Estimated by a model fitted to DFT

When a pair made of a boron atom occupying a carbon lattice site and chlorine in an interstitial position in 3C-carborundum is calculated with estimated DFT-HSE06, the binding energy of the complex (isolated defects minus complex) for EF at the VBM is 1.66 eV. When Ti migration by the interstitial mechanism in WSe2 (P63/mmc) (bulk 2H, charge +2) is calculated with ML-estimated DFT-HSE06, the migration barrier is 1.44 eV. When a pair made of an iron atom occupying an aluminum lattice site and nickel in an interstitial position in alpha-aluminum(III) oxide is calculated with ML-predicted DFT-HSE06, the binding energy of the complex (isolated defects minus complex) for Fe(Al)^{0} + Ni(i)^{+} → (Fe(Al)-Ni(i))^{+} is 0.65 eV. When a pair made of a chlorine atom occupying an oxygen lattice site and a lithium atom occupying a gallium lattice site in beta-gallium sesquioxide (C2/m, #12) is calculated with ML-DFT-HSE06, the binding energy of the complex (isolated defects minus complex) for Cl(O)^{+} + Li(Ga)^{0} → (Cl(O)-Li(Ga))^{+} is 1.2 eV. When vacancy-assisted diffusion of substitutional magnesium on zirconium sites in tetragonal zirconium(IV) oxide (6- charge state) is calculated with estimated DFT-r2SCAN, the migration barrier is 2.44 eV. We ran ML-DFT-HSE06 on N on O's site next to Ti on In's site in bixbyite In2O3 (Ia-3) and found that its binding energy of the complex (isolated defects minus complex) for N(O)^{-} + Ti(In)^{+} → (N(O)-Ti(In))^{0} is 0.55 eV. We ran surrogate DFT-HSE06 on a pair made of a carbon atom occupying an aluminum lattice site and a silicon atom occupying an aluminum lattice site in wurtzite aluminium nitride and found that its binding energy of the complex (isolated defects minus complex) for C(Al)^{0} + Si(Al)^{+} → (C(Al)-Si(Al))^{+} is 0.58 eV. We ran ML-predicted DFT-HSE06 on a pair made of a molybdenum atom occupying a hafnium lattice site and lithium in an interstitial position in m-hafnium(IV) oxide and found that its binding energy of the complex (isolated defects minus complex) for Mo(Hf)^{+} + Li(i)^{+} → (Mo(Hf)-Li(i))^{2+} is -0.1 eV. We ran ML-estimated DFT-HSE06 on a pair made of a lithium atom occupying a hafnium lattice site and hydrogen in an interstitial position in ordered Hf0.5Zr0.5O2 (Pc, #7) (ordered alloy structure) and found that its binding energy of the complex (isolated defects minus complex) for Li(Hf)^{3-} + H(i)^{+} → (Li(Hf)-H(i))^{2-} is 1.37 eV. We ran ML-DFT-HSE06 on a pair made of a substitutional sulfur dopant and oxygen in an interstitial position in diamond-cubic germanium and found that its binding energy of the complex (isolated defects minus complex) for EF at the CBM is 0.62 eV. When a pair made of an aluminum atom occupying an indium lattice site and a phosphorus atom occupying an oxygen lattice site in InGaZnO4 (indium gallium zinc oxide) (P2/m, #10) (ordered alloy structure) is calculated with surrogate DFT-HSE06 (remark: shallow levels aren't counted), the (5+/3+) CTL below the CBM is 1.84 eV. We ran ML-predicted DFT-HSE06 on interstitial H next to interstitial Na in diamond cubic Si (Fd-3m) and found that its binding energy of the complex (isolated defects minus complex) for H(i)^{-} + Na(i)^{+} → (H(i)-Na(i))^{0} is 1 eV. When a pair made of a silver atom occupying a titanium lattice site and cobalt in an interstitial position in antiferrodistortive strontium titanium trioxide is calculated with ML-predicted DFT-HSE06, the binding energy of the complex (isolated defects minus complex) for Ag(Ti)^{0} + Co(i)^{3+} → (Ag(Ti)-Co(i))^{3+} is 0.5 eV. When a pair made of a silver atom occupying a boron lattice site and a magnesium atom occupying a boron lattice site in c-boron nitride is calculated with surrogate DFT-HSE06, the binding energy of the complex (isolated defects minus complex) for EF at the CBM is -1.25 eV. We ran ML-estimated DFT-HSE06 on a pair made of an aluminum atom occupying a tin lattice site and a boron atom occupying a tin lattice site in rutile tin(IV) oxide and found that its binding energy of the complex (isolated defects minus complex) for Al(Sn)^{-} + B(Sn)^{-} → (Al(Sn)-B(Sn))^{2-} is -0.26 eV. When S on O's site next to Sc on Ge's site in alpha-quartz GeO2 (P3121) is calculated with ML-predicted DFT-HSE06 (remark: shallow levels aren't counted), the (4+/3+) CTL above the VBM is 0.53 eV. We ran ML-DFT-HSE06 on Sn on C's site next to interstitial Li in C (Fd-3m) and found that its binding energy of the complex (isolated defects minus complex) for Sn(C)^{0} + Li(i)^{-} → (Sn(C)-Li(i))^{-} is 2.39 eV. When Nb migration by the interstitial mechanism in WS2 (P63/mmc) (bulk 2H, charge +2) is calculated with surrogate DFT-r2SCAN, the migration barrier is 1.41 eV. We ran ML-DFT-r2SCAN on diffusion of interstitial arsenic in wurtzite beryllium monoxide (3+ charge state) and found that its migration barrier is 2.21 eV. We ran ML-estimated DFT-r2SCAN on diffusion of interstitial tantalum in rhombohedral yttrium oxide fluoride (1+ charge state) and found that its migration barrier is 1.59 eV. When vacancy-assisted diffusion of substitutional nickel on zinc sites in zinc-blende ZnS (neutral charge state) is calculated with ML-DFT-r2SCAN, the migration barrier is 1.55 eV. When a pair made of a silicon atom occupying a gallium lattice site and manganese in an interstitial position in wurtzite gallium mononitride (P63mc, #186) is calculated with surrogate DFT-HSE06 (remark: shallow levels aren't counted), the (4+/3+) CTL above the VBM is 0.06 eV. When diffusion of interstitial selenium in bixbyite yttrium sesquioxide (neutral charge state) is calculated with ML-estimated DFT-HSE06, the migration barrier is 1.19 eV. When a pair made of a lanthanum atom occupying a gallium lattice site and a strontium atom occupying a gallium lattice site in zinc-blende gallium monoarsenide (F-43m, #216) is calculated with ML-DFT-HSE06 (remark: shallow levels aren't counted), the (+/0) CTL above the VBM is 0.1 eV. When vacancy-assisted diffusion of substitutional carbon on tellurium sites in zinc-blende cadmium(II) telluride (2- charge state) is calculated with ML-estimated DFT-HSE06, the migration barrier is 1.92 eV. When interstitial Be next to interstitial C in rutile TiO2 (P42/mnm) is calculated with surrogate DFT-HSE06, the binding energy of the complex (isolated defects minus complex) for Fermi level at the host's own trapped hole's level is -0.02 eV. When a pair made of an aluminum atom occupying a silicon lattice site and a beryllium atom occupying a silicon lattice site in ZrSiO4 (zirconium(IV) silicate) (I41/amd, #141) is calculated with surrogate DFT-HSE06, the binding energy of the complex (isolated defects minus complex) for EF at the VBM is 0.83 eV. When a pair made of a rhenium atom occupying a zinc lattice site and iron in an interstitial position in wurtzite zinc monoxide (P63mc, #186) is calculated with ML-predicted DFT-HSE06, the binding energy of the complex (isolated defects minus complex) for neutral defects is 0.34 eV. We ran estimated DFT-r2SCAN on Ti migration by the interstitial mechanism in ZnSe (F-43m) (zinc-blende, charge 0) and found that its migration barrier is 1.15 eV. We ran surrogate DFT-HSE06 on a pair made of a hafnium atom occupying a silicon lattice site and a lithium atom occupying a silicon lattice site in beta-trisilicon tetranitride and found that its binding energy of the complex (isolated defects minus complex) for Hf(Si)^{0} + Li(Si)^{0} → (Hf(Si)-Li(Si))^{0} is 0.71 eV. We ran ML-predicted DFT-HSE06 on a pair made of an arsenic atom occupying a silicon lattice site and an yttrium atom occupying a silicon lattice site in low quartz (silicon(IV) oxide) and found that its binding energy of the complex (isolated defects minus complex) for EF at the VBM is -0.07 eV. When Al on Si's site next to N on Ge's site in zinc-blende SiGe (F-43m) (an ordered alloy) is calculated with ML-predicted DFT-HSE06, the binding energy of the complex (isolated defects minus complex) for Al(Si)^{-} + N(Ge)^{+} → (Al(Si)-N(Ge))^{0} is 1.29 eV.